Surrogate-model predictions

Mo3Al2C(110) [P4132]/V3Si(110) [Pm-3n] interface by surrogate r²SCAN+rVV10 => ideal work of separation 5.4 J/m^2
Zr2Si(211) [I4/mcm]/NbN(10-10) [P-6m2] interface by surrogate r²SCAN+rVV10 => ideal work of separation 3.3 J/m^2
NbRu(101) [P4/mmm]/MoSi2(110) [I4/mmm] interface by surrogate r²SCAN+rVV10 => ideal work of separation 4.6 J/m^2
HoTl(110) [Pm-3m]/ScB12(110) [Fm-3m] interface by surrogate r²SCAN+rVV10 => ideal work of separation 3.2 J/m^2
Hf3Al3C5(0001) [P63/mmc]/LaCd(111) [Pm-3m] interface by surrogate r²SCAN+rVV10 => ideal work of separation 2.4 J/m^2
FePt(001) [P4/mmm]/La(0001) [P63/mmc] interface by surrogate r²SCAN+rVV10 => ideal work of separation 3.6 J/m^2
InP(110) [F-43m]/LaCuOSe(102) [P4/nmm] interface by surrogate r²SCAN+rVV10 => ideal work of separation 0.8 J/m^2
TmOI(001) [P4/nmm]/Ag2O(100) [Pn-3m] interface by surrogate r²SCAN+rVV10 => ideal work of separation 0.5 J/m^2
K2PtS2(011) [Immm]/InSb(110) [F-43m] interface by surrogate r²SCAN+rVV10 => ideal work of separation 0.2 J/m^2
SrBi2Ta2O9(100) [Cmc21]/BaCu2O2(001) [I41/amd] interface by surrogate r²SCAN+rVV10 => ideal work of separation 1.4 J/m^2
ScSi(010) [Cmcm]/SrSn(111) [Cmcm] interface by surrogate r²SCAN+rVV10 => ideal work of separation 1.3 J/m^2
NdTe(100) [Fm-3m]/LaZn5(0001) [P6/mmm] interface by surrogate r²SCAN+rVV10 => ideal work of separation 1.5 J/m^2